## Rb2Se3(010) [Cmc2_1] on a CdF2(111) [Fm-3m] substrate
ML-r2SCAN+rVV10 with HSE06 band edges results
valence offset (film less substrate): 4.10 eV

## CdF2(111) [Fm-3m] on a Th2N2Te(102) [I4/mmm] substrate
ML-r2SCAN+rVV10 with HSE06 band edges results
valence offset (film less substrate): -4.95 eV

## BaPdS2(010) [Cmcm] on a BaZnO2(01-12) [P3_121] substrate
ML-r2SCAN+rVV10 with HSE06 band edges results
valence offset (film less substrate): 1.19 eV

## Pm-3m CsBr(110) on Pmc21 AlGaN2(100) [wurtzite (11-20)]
ML-r2SCAN+rVV10 with HSE06 band edges results
valence offset (film less substrate): -1.05 eV